| compound | symmetry | system | method | remark | result |
|---|---|---|---|---|---|
| Sr3Si2Sb4 | Cc, monoclinic | - | ML-r²SCAN | - | ε_elec from r2SCAN 10.5 |
| BaSi6ON8(0 1 0) surface | Imm2, orthorhombic | from the bulk band edges | ML-r²SCAN | - | E_vac − E_VBM 6.16 eV |
| amorphous Ge51Hf38Sr11 oxide | - | - | ML-r²SCAN | a learned potential made the glass | ε(0) 11.6 |
| Fr8Tl5GeF17 | P1, triclinic | - | ML-HSE | - | estimated VBM–CBM gap 4.47 eV |
| Ba2C3O8 | C2/m, monoclinic | neutral O-site vacancy, O-rich chemical potentials | ML-r²SCAN | - | formation energy E_f 4.11 eV |
| ZnAlCrS4 | P3m1, trigonal | - | ML-r²SCAN | - | static k value 11.0 |
| NaZnSb | Pnma, orthorhombic | - | ML-r²SCAN | - | average lattice thermal conductivity κL at room temperature without isotope scattering (Boltzmann transport equation, r2SCAN) 1.43 W m⁻¹ K⁻¹ |
| CuMgBeGaS4 | P21 | - | ML-HSE | - | estimated VBM–CBM gap 3.44 eV |
| CsRb2Li6 | Fd-3m, cubic | - | ML-GGA-PBEsol | - | rigidity modulus 3.60 GPa |
| MoZn2Pd3 | P6/mmm | - | ML-r²SCAN | - | Drude plasma energy ħΩ_p 5.01 eV |
| non-crystalline 74HfO2·26TeO2 | - | - | ML-r2SCAN with HSE06's shift | a learned potential made the glass; this method failed a lab check | estimated optical band gap (Tauc) 4.15 eV |
| amorphous W70N30 | - | - | ML-r²SCAN | a learned potential made the glass | formation energy E_f 0.12 eV per atom |
| rock-salt LuN | - | H interstitial | ML-r2SCAN with HSE06 band edges | further charges may be stable | donor level (+1/0) above Ev 0.95 eV |
| Sn3Ge3SbO12 | R-3, rhombohedral | - | ML-r2SCAN+U | - | hole effective mass mh* 2.55 m_0 |
| Mg(OH)2 | P212121 | (101) surface | ML-r2SCAN+rVV10 | - | E_vac − E_VBM 5.83 eV |
| Zn2HfGeO6 | Pna21 | - | ML-r²SCAN | - | average lattice thermal conductivity κL at room temperature without isotope scattering (Boltzmann transport equation, r2SCAN) 2.98 W m⁻¹ K⁻¹ |
| AgBaMg2O6(2 1 1) surface | Fm-3m, cubic | - | ML-r²SCAN | - | work function 5.47 eV |
| a-Al2O3 with an Al3Sr metal gate | - | - | ML-r²SCAN | a learned potential made the glass | unrelaxed work of separation 1.55 J m⁻² |
| a-Al2O3 with a crystalline Zr3AlC4 metal gate | - | - | ML-r²SCAN | a learned potential made the glass; this method failed a lab check | Φm,eff 3.54 eV |
| BaTa2Se6 | P-31m | - | ML-HSEsol | - | static k value 24.1 |
| Fr2BiH | I4mm, tetragonal | - | ML-r²SCAN | - | estimated VBM–CBM gap 0.58 eV |
| CaMg2Sb2 (10-11)/TiO2 (110) [P42/mnm] stack, fit 2 | - | - | ML-r2SCAN+rVV10 with HSE06 band edges | - | VBO (film relative to the substrate) 3.22 eV |
| SrCa6Ir | C2/c, monoclinic | calcium–strontium anti-site defect pair, charge: 0 | ML-r²SCAN | - | defect formation energy E_form of a closely spaced antisite pair 0.07 eV |
| Rb4Sr3V9O4 | P4mm, tetragonal | - | ML-r²SCAN | - | estimated VBM–CBM gap 0.00 eV |